Learned estimates of DFT results (not simulated directly)

a-Si18As26S56 (at.%) was studied in an ML model of a learned potential, where its density equals 2.3 g/cm³.
a-Si11As17Te9Se63 (at.%) was studied in an ML model of a learned potential, where its density equals 4.0 g/cm³.
Within an ML model of a learned potential, a-(SiO2)0.61(CaO)0.39 is found to have a density of 2.8 g/cm³.
Within an ML model of a learned potential, amorphous Si48La42Ti10 oxynitride with 31% N is found to have a density of 4.6 g/cm³.
Within an ML model of a learned potential, a-Ga9As66Te14Se11 (at.%) is found to have a density of 4.8 g/cm³.
Within an ML model of a learned potential, amorphous Al61Si21Y18 oxide is found to have a density of 3.2 g/cm³.
Within an ML model of a learned potential, a-(SiO2)0.691(Al2O3)0.212(MgO)0.097 is found to have a density of 2.4 g/cm³.
Within an ML model of a learned potential, a-Ga33Ge30Te37 (at.%) is found to have a density of 5.1 g/cm³.
amorphous Sb45Sr44Ta11 oxynitride with 17% N was studied in an ML model of a learned potential, where its density equals 5.0 g/cm³.
Within an ML model of a learned potential, a-As29Te61Se10 (at.%) is found to have a density of 5.4 g/cm³.
a-Ge24Si11As21Te35Se9 (at.%) was studied in an ML model of a learned potential, where its density equals 4.8 g/cm³.
a-Ga38Sb16Te46 (at.%) was studied in an ML model of a learned potential, where its density equals 5.3 g/cm³.
Within an ML model of a learned potential, a-Se14S86 (at.%) is found to have a density of 2.3 g/cm³.
Within an ML model of a learned potential, amorphous As95Ta5 oxynitride with 32% N is found to have a density of 4.3 g/cm³.
amorphous magnesium silicon titanium oxynitride (Mg0.57Si0.39Ti0.04O1.285N0.097) was studied in an ML model of a learned potential, where its density equals 2.8 g/cm³.
amorphous As11Si38Ge8Se34Te9 was studied in an ML model of a learned potential, where its density equals 3.7 g/cm³.